Surrogate-model predictions

[surrogate r²SCAN+rVV10] tetragonal SnO2 (110)/orthorhombic Na2PtO2 (001) stack: work of separation = 1.13 J/m²
[surrogate r²SCAN+rVV10] hexagonal Sm (0001)/hexagonal SrCuAs (0001) stack (remark: this method failed a lab check: work of separation): work of separation = 0.98 J/m²
[surrogate r²SCAN+rVV10] hexagonal Nb2GaC (0001)/cubic PrPt2 (100) stack: work of separation = 3.96 J/m²
[surrogate r²SCAN+rVV10] Pm-3m Ba3SnO(110) on Im-3m Nb(100): work of separation = 1.32 J/m²
[surrogate r²SCAN+rVV10] cubic Ti2C (111)/hexagonal GaN (0001)B stack (remark: this method failed a lab check: work of separation): work of separation = 4.83 J/m²
[surrogate r²SCAN+rVV10] cubic Co2FeAl (110)/tetragonal NdOCl (001) stack (remark: this method failed a lab check: work of separation): work of separation = 0.42 J/m²
[surrogate r²SCAN+rVV10] tetragonal CdSnAs2 (110)/cubic BaZrO3 (110) stack: work of separation = 1.07 J/m²
[surrogate r²SCAN+rVV10] TiAl(101) on ZnWO4(010) (wolframite structure) (remark: this method failed a lab check: a work of adhesion's change between two substrates): work of separation = 2 J/m²
[surrogate r²SCAN+rVV10] Fm-3m Ir(110) on P4/nmm CaHBr(001) (remark: this method failed a lab check: work of separation): work of separation = 0.56 J/m²
[surrogate r²SCAN+rVV10] monoclinic Nb2Se (001)/cubic FeCo (110) stack: work of separation = 2.36 J/m²
[surrogate r²SCAN+rVV10] cubic TmN (100)/orthorhombic Al4CO4 (010) stack: work of separation = 0.65 J/m²
[surrogate r²SCAN+rVV10] hexagonal WB2 (0001)/hexagonal Be (0001) stack: work of separation = 4.89 J/m²